Formula	Functional	Remark	ΦBn [eV]
ML MoSi2N4/Ti2CCl2 interface	ML-r²SCAN+rVV10 with HSE06 band edges	this method failed a lab check	1.36